amorphous gallium-germanium-arsenic-selenium (23 at.% Ga, 9 at.% Ge, 12 at.% As and 56 at.% Se) by ML-r2SCAN+D3 (remark: a learned potential made the glass) -> formation energy E_f -0.4 eV per atom
amorphous Ge35As4Te61 by ML-r2SCAN+D3 (remark: a learned potential made the glass) -> formation energy E_f 0.1 eV per atom
amorphous Si23.3Al8.8La8O35.9N23.9 by ML-r²SCAN (remark: a learned potential made the glass) -> formation energy E_f -2.3 eV per atom
amorphous As82Al18 oxide by ML-r²SCAN (remark: a learned potential made the glass) -> formation energy E_f -2.1 eV per atom
amorphous gallium-magnesium-germanium-arsenic (9 at.% Ga, 6 at.% Mg, 62 at.% Ge and 23 at.% As) by ML-r2SCAN+D3 (remark: a learned potential made the glass) -> formation energy E_f -0.2 eV per atom
amorphous Si29.2Y4.1Ta4.1O37.5N25 by ML-r²SCAN (remark: a learned potential made the glass) -> formation energy E_f -2.2 eV per atom
amorphous La23.4Si8.4Al6.5O61.7 by ML-r²SCAN (remark: a learned potential made the glass) -> formation energy E_f -3.5 eV per atom
amorphous S54Al24Mg22 oxide by ML-r²SCAN (remark: a learned potential made the glass) -> formation energy E_f -2.6 eV per atom
amorphous silicon-arsenic-antimony (47 at.% Si, 47 at.% As and 6 at.% Sb) by ML-r2SCAN+D3 (remark: a learned potential made the glass) -> formation energy E_f -0.2 eV per atom
amorphous Si29.8Y4.7Al1.4O55.2N9 by ML-r²SCAN (remark: a learned potential made the glass) -> formation energy E_f -2.7 eV per atom
amorphous Si24.2Mg13.6O62.1 by ML-r²SCAN (remark: a learned potential made the glass) -> formation energy E_f -2.9 eV per atom
amorphous germanium-arsenic-tellurium-selenium (27 at.% Ge, 37 at.% As, 15 at.% Te and 21 at.% Se) by ML-r2SCAN+D3 (remark: a learned potential made the glass) -> formation energy E_f 0.0 eV per atom
amorphous As22Sb18S8Ge44Se8 by ML-r2SCAN+D3 (remark: a learned potential made the glass) -> formation energy E_f 0.0 eV per atom
amorphous Al66Ta34 oxide by ML-r²SCAN (remark: a learned potential made the glass) -> formation energy E_f -3.1 eV per atom
amorphous arsenic-antimony-selenium (14 at.% As, 26 at.% Sb and 60 at.% Se) by ML-r2SCAN+D3 (remark: a learned potential made the glass) -> formation energy E_f -0.1 eV per atom
amorphous Si86La9Mg5 oxide by ML-r²SCAN (remark: a learned potential made the glass) -> formation energy E_f -3.0 eV per atom